Compound; Method; Remark; Estimated Tauc gap [eV]
amorphous Te0.64Hf0.36O2; ML-r²SCAN with HSE06's shift; "a learned potential made the glass; this method failed a lab check"; 3.8
amorphous Al64Si32Ca4 oxide; ML-r²SCAN with HSE06's shift; "a learned potential made the glass; this method failed a lab check"; 6.1
amorphous SiZrOxNy (Si:Zr = 91:9, O:N = 80:20); ML-r²SCAN with HSE06's shift; "a learned potential made the glass; this method failed a lab check"; 4.7
amorphous As0.08P0.36Se0.08S0.48; ML-r²SCAN with HSE06's shift; "a learned potential made the glass; this method failed a lab check"; 2.2
amorphous Hf81Ti12Si7 oxide; ML-r²SCAN with HSE06's shift; "a learned potential made the glass; this method failed a lab check"; 4.4
amorphous Ag0.53Te0.15Se0.32; ML-r²SCAN with HSE06's shift; "a learned potential made the glass; this method failed a lab check"; 1.0
amorphous In0.09Sb0.08Se0.83; ML-r²SCAN with HSE06's shift; "a learned potential made the glass; this method failed a lab check"; 1.2
amorphous La0.84Ta0.16O1.66; ML-r²SCAN with HSE06's shift; "a learned potential made the glass; this method failed a lab check"; 5.0
amorphous Ge0.22Si0.12Te0.66; ML-r²SCAN with HSE06's shift; "a learned potential made the glass; this method failed a lab check"; 0.7
amorphous Ti0.59Bi0.22Mg0.12Zr0.07O1.77; ML-r²SCAN with HSE06's shift; "a learned potential made the glass; this method failed a lab check"; 3.8
amorphous Ti0.67Zr0.18Ge0.15O2; ML-r²SCAN with HSE06's shift; "a learned potential made the glass; this method failed a lab check"; 4.2
amorphous As27Si7Te66; ML-r²SCAN with HSE06's shift; "a learned potential made the glass; this method failed a lab check"; 0.7
amorphous Hf57Pd26Al10Zr7 oxide; ML-r²SCAN with HSE06's shift; "a learned potential made the glass; this method failed a lab check"; 3.8
amorphous BaSiOxNy (Ba:Si = 55:45, O:N = 50:50); ML-r²SCAN with HSE06's shift; "a learned potential made the glass; this method failed a lab check"; 3.2
amorphous Ta0.31Ag0.23Te0.46; ML-r²SCAN with HSE06's shift; "a learned potential made the glass; this method failed a lab check"; 1.4
glassy 43.9Al2O3-43.2TiO2-12.9ZrO2 (mol%); ML-r²SCAN with HSE06's shift; "a learned potential made the glass; this method failed a lab check"; 4.3
amorphous Bi0.63Si0.37O1.685; ML-r²SCAN with HSE06's shift; "a learned potential made the glass; this method failed a lab check"; 3.8
amorphous Sb0.54S0.46; ML-r²SCAN with HSE06's shift; "a learned potential made the glass; this method failed a lab check"; 0.9
amorphous Ge0.1Sb0.11Te0.56Se0.23; ML-r²SCAN with HSE06's shift; "a learned potential made the glass; this method failed a lab check"; 0.8
amorphous Hf0.47Si0.19Pb0.18Zr0.16O1.82; ML-r²SCAN with HSE06's shift; "a learned potential made the glass; this method failed a lab check"; 4.4
amorphous Al0.73Ge0.22K0.05O1.56; ML-r²SCAN with HSE06's shift; "a learned potential made the glass; this method failed a lab check"; 4.8
amorphous In0.05As0.22Se0.73; ML-r²SCAN with HSE06's shift; "a learned potential made the glass; this method failed a lab check"; 1.5
amorphous HfLuOxNy (Hf:Lu = 78:22, O:N = 50:50); ML-r²SCAN with HSE06's shift; "a learned potential made the glass; this method failed a lab check"; 3.2
amorphous Si47Zr36P17 oxide; ML-r²SCAN with HSE06's shift; "a learned potential made the glass; this method failed a lab check"; 5.8
amorphous Ge0.36Sb0.4Te0.24; ML-r²SCAN with HSE06's shift; "a learned potential made the glass; this method failed a lab check"; 0.3
amorphous Ge0.5Si0.12Se0.38; ML-r²SCAN with HSE06's shift; "a learned potential made the glass; this method failed a lab check"; 0.8
amorphous Pb59Ta41 oxide; ML-r²SCAN with HSE06's shift; "a learned potential made the glass; this method failed a lab check"; 3.6
amorphous Ge0.17Sb0.35Te0.21S0.27; ML-r²SCAN with HSE06's shift; "a learned potential made the glass; this method failed a lab check"; 0.6
amorphous Hf0.07Ge0.16Sb0.14Se0.63; ML-r²SCAN with HSE06's shift; "a learned potential made the glass; this method failed a lab check"; 1.7
amorphous Al65Si35 oxynitride with 43% N; ML-r²SCAN with HSE06's shift; "a learned potential made the glass; this method failed a lab check"; 4.9
amorphous Si63Lu19Hf11Sc7 oxide; ML-r²SCAN with HSE06's shift; "a learned potential made the glass; this method failed a lab check"; 6.2
amorphous In0.06Sb0.16Te0.08Se0.7; ML-r²SCAN with HSE06's shift; "a learned potential made the glass; this method failed a lab check"; 1.1